Machine-learning estimates, not calculations

estimated r²SCAN+rVV10 predicts that a cubic BaTe(100)/cubic CsPbF3(110) stack has a work of separation W_sep of 0.4 J m-2.

estimated r²SCAN+rVV10 gives a hexagonal Ba4Ta2O9(0001)/6H SiC(0001)B stack a work of separation W_sep of 2 J m-2.

estimated r²SCAN+rVV10 gives a cubic LaPd3(110)/rhombohedral CuAlO2(01-12) stack (remark: this method failed a lab check: work of separation) a work of separation W_sep of 1.7 J m-2.

estimated r²SCAN+rVV10 predicts that Fm-3m Cu(111) on I4/m Ta4N5(001) has a work of separation W_sep of 2 J m-2.

estimated r²SCAN+rVV10 gives a CsCl-type TiRe(100)/cubic C(100) stack (remark: this method failed a lab check: work of separation) a work of separation W_sep of 4.3 J m-2.

estimated r²SCAN+rVV10 predicts that a tetragonal LaOCl(001)/orthorhombic CuSbS2(001) stack has a work of separation W_sep of 0.2 J m-2.

estimated r²SCAN+rVV10 gives P4/mbm Nb3Si2(111) on P-3m1 SiTe2(01-11) a work of separation W_sep of 3 J m-2.

estimated r²SCAN+rVV10 predicts that a CuAu-type NbIr(101)/monoclinic Nb6C5(11-1) stack has a work of separation W_sep of 3.6 J m-2.

estimated r²SCAN+rVV10 gives a face-centered cubic Pb(111)/tetragonal CoSn2(100) stack a work of separation W_sep of 1.2 J m-2.

estimated r²SCAN+rVV10 predicts that a tetragonal TiAl(101)/orthorhombic P2O5(100) stack (remark: this method failed a lab check: work of separation) has a work of separation W_sep of 0.7 J m-2.

estimated r²SCAN+rVV10 gives a rhombohedral NaTmS2(10-14)/cubic SrTiO3(110) stack a work of separation W_sep of 0.9 J m-2.

estimated r²SCAN+rVV10 gives Pm-3m LuMg(110) on P-3m1 AgScSe2(10-14) (remark: this method failed a lab check: work of separation) a work of separation W_sep of 2.1 J m-2.

estimated r²SCAN+rVV10 predicts that Fm-3m Ni(111) on Fm-3m Ir(100) has a work of separation W_sep of 5.2 J m-2.

estimated r²SCAN+rVV10 gives Fm-3m Pd(100) on P21/c ZrO2(110) (remark: this method failed a lab check: work of separation) a work of separation W_sep of 1.4 J m-2.

estimated r²SCAN+rVV10 gives a half-Heusler YNiSb(110)/trigonal SnS2(0001) stack a work of separation W_sep of 1.3 J m-2.

estimated r²SCAN+rVV10 predicts that a tetragonal V8N(110)/orthorhombic BaPdS2(110) stack (remark: this method failed a lab check: work of separation) has a work of separation W_sep of 2.8 J m-2.